None of the values below was calculated or measured; each is a machine-learned estimate of what the named method would yield. Some random noise has been added.

The ML-estimated r2SCAN meta-GGA work of adhesion (energy per area to part the interface into relaxed surfaces, leaving the impurity where the energy is lower) for HfC(001) covered first with H at 1.22 monolayer coverage and then with Y(0001) (remark: not checked against measurements) is 2.3 J m-2.
Entry for Rh(001) on 4H-type SiC(10-10) with H at 12.9 atoms per nm² between them (remark: this method failed its lab check): ML-estimated r2SCAN+rVV10 relaxed separation energy per unit area = 1.28 J m-2.
For a system consisting of a film of Cu(111) on TiSi-terminated Ti5Si3(0001) with 0.56 ML of F at the interface (remark: this method has passed no lab check, and failed one on pairs that react), the ML-estimated r2SCAN+rVV10 work of separation (relaxed, with the impurity staying on whichever surface gives the lower energy) is 1.0 J m-2.
In the ML-estimated r2SCAN meta-GGA description of a film of Na(110) on Sn-terminated Zr2SnC(0001) with an amount of O equivalent to 2/3 ML at the interface (remark: not checked against measurements), the interfacial work of separation (both surfaces relaxed, impurity retained by the one that binds it more strongly) is 0.81 J m-2.
For the film-substrate work of separation (including relaxation, with the impurity remaining on the surface where it is more stable) for an interface holding 3.7e14 atoms/cm² of C between Pt(001) and LiNbO3(11-20) (remark: not checked against measurements), the ML-estimated r2SCAN meta-GGA value is 0.50 J m-2.
The ML-estimated r2SCAN+rVV10 work of separation after relaxation for an overlayer of Mo(110) on LaAlO3(10-14) with 2.5 Cl atoms per square nanometre at the buried interface (remark: this method failed a lab check: a work of adhesion's change between two substrates) is 0.7 J m-2.
